Approximate values: calculated results with some random noise added.

For the electron Schottky barrier shift Δφ_Bn for the As-on-Ge defect in atomic layer 3 (site 3, next to 3 Ge and 1 Si atoms) of the Si0.5Ge0.5/amorphous Ti0.33(Si,Ge)0.67 junction, sample 3, the approximate HSE06 + SOC value is about -0.67 eV.
Going by approximate HSE06 + SOC, the electron Schottky barrier shift Δφ_Bn for the indium impurity occupying silicon site 1 in plane 3, surrounded by 4 Si, at an amorphous Ti0.33Si0.67 contact on silicon (sample 2) should be 0.48 eV.
Within approximate HSE06 + SOC, the electron Schottky barrier shift Δφ_Bn for the As dopant occupying Si site 4 in plane 2 of an amorphous Ti0.50Si0.50 contact to Si (1 Ti and 4 Si nearest neighbors, sample 15) comes to -0.21 eV.
Applied to the gallium impurity occupying silicon site 1 in plane 2, surrounded by 4 Si, at an amorphous Ti0.33Si0.67 contact on silicon (sample 2), approximate HSE06 + SOC gives the electron Schottky barrier shift Δφ_Bn as 0.17 eV.
Q: What is the approximate r2SCAN (VASP, unrelaxed, k points: 4) electron Schottky barrier shift Δφ_Bn for the selenium impurity occupying silicon site 2 in plane 2, surrounded by 4 Si, at an amorphous Ni0.50Si0.50 contact on silicon (sample 4)? A: about -0.85 eV.
Next is the Sb-for-Si substitution in layer 2 of wide a-Ti0.50(Si,Ge)0.50/Si0.5Ge0.5 interface sample 1 (site 1, NN: 3 Ge + 1 Si), where approximate r2SCAN (VASP, relaxed) puts the electron Schottky barrier shift Δφ_Bn at -0.18 eV.
Property: electron Schottky barrier shift Δφ_Bn; system: S for Ge in plane 2 (site 4, with 1 Ti and 4 Ge as neighbours) at a contact of amorphous Ti0.50Ge0.50 on Ge, sample 2; approximate r2SCAN (VASP, relaxed) value: about -0.32 eV.
Density functional theory with approximate r2SCAN (VASP, unrelaxed, k points: 2) puts the electron Schottky barrier shift Δφ_Bn for the C-on-Ge defect in atomic layer 2 (site 2, next to 2 Ge and 2 Si atoms) of the Si0.5Ge0.5/amorphous Ti0.62(Si,Ge)0.38 junction, sample 1 at about -0.02 eV.
System: the In dopant occupying Si site 4 in plane 2 of an amorphous Ti0.33Si0.67 contact to Si (1 Ti and 4 Si nearest neighbors, sample 1); functional: approximate r2SCAN (VASP, relaxed, spin orbit: False); electron Schottky barrier shift Δφ_Bn: 0.1 eV.
For a system consisting of an amorphous Ti0.62(Si,Ge)0.38 contact to Si0.5Ge0.5 with As replacing Ge at film site 7 (neighbors: 8 Ti + 1 Si, sample 1), the approximate r2SCAN (VASP, unrelaxed, k points: 2) electron Schottky barrier shift Δφ_Bn is about 0.04 eV.
Question: For arsenic in place of silicon on the film side of the interface between amorphous Ti0.50(Si,Ge)0.50 and the underlying Si0.5Ge0.5 (site 3, surrounded by 7 Ti and 2 Si, sample 2), what is the electron Schottky barrier shift Δφ_Bn in approximate r2SCAN (VASP, unrelaxed)? Answer: 0.01 eV.
When the Sb dopant occupying Si site 1 in plane 1 of an amorphous Pt0.50Si0.50 contact to Si (2 Pt and 2 Si nearest neighbors, sample 2) is treated with approximate r2SCAN (Ansatz, on VASP's structure, k points: 4, spin orbit: False), the electron Schottky barrier shift Δφ_Bn is -0.1 eV.
In the approximate HSE06 (Ansatz, unrelaxed, k points: 2) description of the B-on-Ge defect in atomic layer 2 (site 2, next to 2 Ge and 2 Si atoms) of the Si0.5Ge0.5/amorphous Ti0.62(Si,Ge)0.38 junction, sample 1, the electron Schottky barrier shift Δφ_Bn is 0.42 eV.
With exchange and correlation described by approximate HSE06 (Ansatz, unrelaxed, k points: 2), the electron Schottky barrier shift Δφ_Bn for an amorphous Ti0.50Si0.50 contact on Si (sample 1) with C at void site 3 of the film, next to 1 Ti and 3 Si atoms is 0.12 eV.
Approximate r2SCAN (Ansatz, unrelaxed) puts the electron Schottky barrier shift Δφ_Bn for the Se_Si defect at film site 4 of Si/a-Ti0.50Si0.50 interface sample 18 (coordination environment: 2 Ti, 3 Si) at -0.2 eV.
The approximate r2SCAN (VASP, relaxed, spin orbit: False) value of the electron Schottky barrier shift Δφ_Bn for Sb substituting for Ge in layer 1 at the interface of amorphous Ti0.50(Si,Ge)0.50 on Si0.5Ge0.5 (site 2, 1 Ti and 3 Ge neighbors, sample 21) is about 0.03 eV.
For reference, the approximate r2SCAN (VASP, relaxed) electron Schottky barrier shift Δφ_Bn for As for Si in plane 1 (site 1, with 1 Ge and 3 Si as neighbours) at a contact of amorphous Ti0.33(Si,Ge)0.67 on Si0.5Ge0.5, sample 3 is -0.34 eV.
